# Estimates from a network trained on simulations for known or invented materials

orthorhombic NiCoGa16Mn3La4 (space group Amm2) | ML-r2SCAN | ΔEf: -0.47 eV per atom